Estimated by a model fitted to DFT

Within surrogate HSE06 hybrid DFT, the manganese–carbon complex (Mn_i–C_Si) in Si (silicon) (remark: shallow levels aren't counted) is found to have a (2+/+) level's depth below the conduction band minimum of 0.89 eV.